Surrogate-model predictions

{"compound": "4H-SiC", "space_group": "P63mc", "system": "P-on-Si substitution and one Ni atom in an interstitial position side by side", "method": "ML-HSE06", "remark": "shallow levels aren't counted", "+2/+1 level, VBM-referenced [eV]": 0.45}
{"compound": "zinc-blende InP", "space_group": "F-43m", "system": "nearest-neighbor pair of Si on the In site and Ga in place of one P atom", "method": "ML-HSE06", "remark": "shallow levels aren't counted", "transition level above valence band (0/-1) [eV]": 0.85}
{"compound": "β-Ga2O3", "space_group": "C2/m", "system": "Ti at a site normally held by Ga with interstitial Ga as its nearest neighbour", "method": "ML-estimated HSE06", "remark": "shallow levels aren't counted", "(+4/+3) level measured from the valence band maximum [eV]": 2.2}
{"compound": "monoclinic HfO2", "space_group": "P21/c", "system": "nearest-neighbour configuration of a single Cu interstitial and Ti substituting for Hf", "method": "estimated HSE06", "remark": "shallow levels aren't counted", "location of ε(+3/+2) above the valence band edge [eV]": 0.71}
{"compound": "wurtzite AlN", "system": "Ti_Al-Li_i complex", "method": "ML-estimated HSE06", "remark": "shallow levels aren't counted", "thermodynamic charge transition level (0/-1) from the valence band [eV]": 5.52}
{"compound": "alpha-Al2O3", "system": "Li_Al-Zn_Al pair", "method": "ML-predicted HSE06", "remark": "shallow levels aren't counted", "thermodynamic charge transition level (0/-1) from the valence band [eV]": 1.17}
{"compound": "wurtzite GaN", "space_group": "P63mc", "system": "nearest-neighbor pair of substitutional antimony on the gallium sublattice and bromine replacing a nitrogen atom", "method": "surrogate HSE06", "remark": "shallow levels aren't counted", "+1/0 charge-state transition energy above the VBM [eV]": 3.17}
{"compound": "low quartz (SiO2)", "system": "Ge atom occupying a Si site paired with Y substituting for Si", "method": "ML-estimated HSE06", "remark": "shallow levels aren't counted", "ε(0/-1) referenced to the valence band edge [eV]": 2.09}
{"compound": "CuAu-I ordered InGaAs2", "system": "Mn on Ga's site next to Zn on Ga's site, an ordered alloy", "method": "surrogate HSE06", "remark": "shallow levels aren't counted", "E(0/-1) − E_VBM [eV]": 0.07}
{"compound": "beta-Si3N4", "space_group": "P63/m", "system": "I-on-N substitution adjacent to an interstitial O atom", "method": "estimated HSE06", "remark": "shallow levels aren't counted", "0/-2 thermodynamic level (from VBM) [eV]": 4.69}
{"compound": "Hf0.5Zr0.5O2 in hafnia's polar orthorhombic form, with Hf and Zr in alternate (001) planes", "system": "complex of Cd substituting for Hf and Y in place of one Zr atom", "method": "surrogate HSE06", "remark": "shallow levels aren't counted", "thermodynamic +1/0 level above the valence band [eV]": 0.51}
{"compound": "hafnon, HfSiO4", "system": "K at an interstitial site as a nearest neighbour of the Ge-on-Hf substitution", "method": "ML-HSE06", "remark": "shallow levels aren't counted", "transition level for +1/-1 relative to the VBM [eV]": 4.34}
{"compound": "rutile SnO2", "space_group": "P42/mnm", "system": "Y substituting for Sn in the first coordination shell of the B_Sn substitutional defect", "method": "estimated HSE06", "remark": "shallow levels aren't counted", "transition level above valence band (+1/0) [eV]": 0.56}
{"compound": "m-ZrO2", "system": "Nb_Zr-Zn_Zr pair", "method": "ML-predicted HSE06", "remark": "shallow levels aren't counted", "E(-2/-3) − E_VBM [eV]": 4.82}
{"compound": "wurtzite ZnO", "system": "F_i defect in the first coordination shell of the Ga-on-Zn substitution", "method": "ML-HSE06", "remark": "shallow levels aren't counted", "(+1/0) level measured from the valence band maximum [eV]": 0.03}
{"compound": "cubic BN", "system": "gallium on the boron site paired with a vacancy on the boron site", "method": "estimated HSE06", "remark": "shallow levels aren't counted", "transition level above valence band (0/-1) [eV]": 1.98}
{"compound": "cubic GaAs", "system": "nearest-neighbor pair of O in place of one As atom and a Mn atom occupying a Ga site", "method": "ML-HSE06", "remark": "shallow levels aren't counted", "E(+1/0) − E_VBM [eV]": 0.06}
{"compound": "wurtzite BeO", "system": "complex of the C-on-Be substitution and Ca on the Be sublattice at nearest-neighbour separation", "method": "ML-estimated HSE06", "remark": "shallow levels aren't counted", "ε(-2/-4) above the valence band maximum [eV]": 8.47}
{"compound": "diamond", "system": "complex of substitutional Be on the C sublattice and a K interstitial", "method": "ML-estimated HSE06", "remark": "shallow levels aren't counted", "ε(0/-1) referenced to the valence band edge [eV]": 1.62}
{"compound": "silicon", "system": "I-on-Si substitution directly beside the N interstitial", "method": "surrogate HSE06", "remark": "shallow levels aren't counted", "E(+1/0) − E_VBM [eV]": 1.06}
{"compound": "α-quartz GeO2", "space_group": "P3121", "system": "complex of magnesium in place of one germanium atom and a Nb_Ge substitution", "method": "estimated HSE06", "remark": "shallow levels aren't counted", "transition level above valence band (+1/0) [eV]": 1.94}
{"compound": "cubic Sc2O3", "space_group": "Ia-3", "system": "first-neighbour pair formed by a single F interstitial and one Ga atom in place of a host Sc atom", "method": "ML-estimated HSE06", "remark": "shallow levels aren't counted", "transition level above valence band (-1/-3) [eV]": 5.45}
{"compound": "rhombohedral LaAlO3", "system": "extra, interstitial nitrogen atom beside a tin atom occupying an aluminum site", "method": "estimated HSE06", "remark": "shallow levels aren't counted", "+1/0 level, VBM-referenced [eV]": 2.37}
{"compound": "bixbyite In2O3", "system": "nearest-neighbour configuration of one S atom in place of a host O atom and the Al_In substitutional defect", "method": "estimated HSE06", "remark": "shallow levels aren't counted", "transition level above valence band (+4/+2) [eV]": 1.01}
{"compound": "litharge-type SnO", "system": "nearest-neighbour configuration of As occupying one O site and substitutional Sr on the Sn site", "method": "surrogate HSE06", "remark": "shallow levels aren't counted", "location of ε(0/-1) above the valence band edge [eV]": 0.37}
{"compound": "SiGe, ordered as zinc blende (the real alloy is random)", "system": "Sn_Ge-V_Si complex", "method": "surrogate HSE06", "remark": "shallow levels aren't counted", "energy of the 0/-1 transition above the valence band top [eV]": 0.44}
{"compound": "germanium", "system": "I on Ge's site next to Te on Ge's site", "method": "estimated HSE06", "remark": "shallow levels aren't counted", "thermodynamic +3/+2 level above the valence band [eV]": 0.38}
{"compound": "sinoite (disilicon dinitride oxide)", "system": "defect pair of the Ni interstitial and the vanadium interstitial", "method": "ML-estimated HSE06", "remark": "shallow levels aren't counted", "(+2/+1) level relative to the valence band maximum [eV]": 1.95}
{"compound": "zinc-blende GaP", "space_group": "F-43m", "system": "extra, interstitial iron atom beside iodine replacing a phosphorus atom", "method": "estimated HSE06", "remark": "shallow levels aren't counted", "transition level above valence band (+2/0) [eV]": 1.83}
{"compound": "B1 MgO", "system": "vacancy left by a missing O atom immediately neighbouring Br on the O sublattice", "method": "surrogate HSE06", "remark": "shallow levels aren't counted", "thermodynamic +2/+1 level above the valence band [eV]": 3.28}